Learned estimates of DFT results for real and hypothetical materials (not simulated directly).

We ran an ML model of a dielectric-dependent hybrid with spin–orbit coupling on the SrTiO3–Ba0.5Pb0.5TiO3 heterointerface on AgNbO3(001) (remark: this method failed a lab check) and found that its electron barrier from the first layer into the second is -0.19 eV.